Machine-learning estimates, not calculations

Crystal; Space group; Case; Method; Remark; Result
3C-SiC; -; complex of substitutional Te on the C sublattice and a vacancy on the Si site; ML-HSE06; -; binding energy for Te_C(+2) + v_Si(-1) + e⁻ → Te_C–v_Si(0) 4.98 eV
monoclinic ZrO2; P21/c; Be on Zr's site next to In on Zr's site; ML-predicted HSE06; shallow levels aren't counted; position of the 0/-1 level above the VBM 1.05 eV
α-Al2O3; -; Ta occupying one Al site as a nearest neighbour of one La atom in place of a host Al atom; ML-HSE06; -; charge-neutral pair binding energy 0.47 eV
GaN; -; mobile interstitial Sc [+3], wurtzite; ML-predicted HSE06; -; diffusion barrier 1.61 eV
monoclinic HfO2; -; Sr_Hf substitutional defect directly beside Ba substituting for Hf; ML-HSE06; shallow levels aren't counted; 0/-2 level, VBM-referenced 1.55 eV
Hf0.5Zr0.5O2 in hafnia's polar orthorhombic form, with Hf and Zr in alternate (001) planes; -; As_Hf-Y_Hf complex; ML-HSE06; -; pair binding energy for a Fermi level at mid-gap 0.37 eV